Estimated by a model fitted to DFT

ML-predicted r²SCAN+rVV10 predicts that Zn(0001)/B-terminated CuAl2-structured Ta₂B(001) (remark: this method has passed no lab check, and failed one on pairs that react) has a work of separation (WoS) of 2.32 J/m². ML-predicted r²SCAN+rVV10 predicts that the TiSi(110) [Pnma]/SnTe(110) [Fm3̄m] interface (remark: this method failed a lab check: work of separation) has a work of interfacial separation of 1.2 J/m². ML-predicted r²SCAN+rVV10 predicts that the YbHg(100) [Pm3̄m]/LaRh(010) [Cmcm] interface has a work of interfacial separation of 1.72 J/m². ML-predicted r²SCAN+rVV10 predicts that P6/mmm ScB2(10-11) on F-43m NbFeSb(100) (remark: this method failed a lab check: work of separation) has a work of interfacial separation of 2.7 J/m².